Estimates for ideal, clean interfaces

[ML-predicted r2SCAN+rVV10] ZrO₂(001) (baddeleyite type)/TiAl(101) interface (remark: this method failed a lab check: a work of adhesion's change between two substrates): ideal work of separation = 2.18 J m⁻²